A fitted model's guesses for possibly hypothetical materials (not first-principles results).

Formula & Symmetry & Case & Theory & Result \\
\hline
Ag₂CuPuO₆ & C2/m, #12 & at 300 K & ML-r²SCAN & kL (no isotope scattering) 3.4 W/m·K \\
Sr2ZnI2Cl4 & P-1 & - & ML-r²SCAN & isotropic average of the lattice thermal conductivity tensor at room temperature without isotopic disorder (phonon Boltzmann equation, r2SCAN meta-GGA) 0.45 W/m·K \\
ZnMnAl2O6 & R3 & at 300 K & ML-r2SCAN+U & kL (no isotope scattering) 12.1 W/m·K \\
NaSr₆Nb(BO₃)₆ & R3̄, #148 & temperature: 300 & ML-r2SCAN+rVV10 & isotropic average of the lattice thermal conductivity tensor at room temperature without isotopic disorder (phonon Boltzmann equation, r2SCAN meta-GGA) 1.36 W/m·K \\
ordered FrAs₀.₂₅P₀.₇₅ & P4̄3m, #215 & - & ML-r2SCAN+rVV10 & isotropic average of the lattice thermal conductivity tensor at room temperature without isotopic disorder (phonon Boltzmann equation, r2SCAN meta-GGA) 0.35 W/m·K \\
NaFeMo₂AsO₈ & P1̄, #2 & - & ML-r2SCAN+rVV10 & isotropic average of the lattice thermal conductivity tensor at room temperature without isotopic disorder (phonon Boltzmann equation, r2SCAN meta-GGA) 1.77 W/m·K \\
In₃Ga₃Cu₆SnSe₅S₉ & P1, #1 & at 300 K & ML-r²SCAN & kL (no isotope scattering) 5.1 W/m·K \\
LiMgF₃ & Pm3̄m, #221 & at 300 K & ML-r²SCAN & kL (no isotope scattering) 7.1 W/m·K \\